Neither calculated nor measured, every value below is a machine-learned model's estimate of what the named method would find. Some random noise has been added.

For the interface between CuZn(110) and CuAl2-type Ni2B(101) containing H at 11.5 atoms per nm² (remark: this method has passed no lab check, and failed one on pairs that react), the ML-predicted r2SCAN+rVV10 relaxed work of separation (impurity left on the energetically preferred surface) is about 2.46 J/m².
The ML-predicted HSE binding energy Eb (positive = bound) for neutral pair from neutral constituents for Br on Se's site next to Nb on W's site in 2H-WSe2 (P63/mmc) is 1.7 eV.
The ML-predicted r²SCAN dopant segregation energy (positive if the dopant prefers the semiconductor interior to every interface site) for an interstitial Au atom at the Si(001) face beneath a layer of NbIr (remark: an idealized interface) is -2.07 eV.
ML-predicted HSE predicts the association energy (positive if bound) for neutral pair from neutral constituents for the complex formed by a lithium-for-lanthanum substitution and a niobium interstitial defect in hexagonal lanthanum oxide (P-3m1) to be 6.07 eV.
The ML-predicted HSE value of the E_bind (energy released on pairing) for neutral defects for the bromine–strontium complex (Br_{S}–Sr_{Zn}) in zinc-blende ZnS is about 0.4 eV.
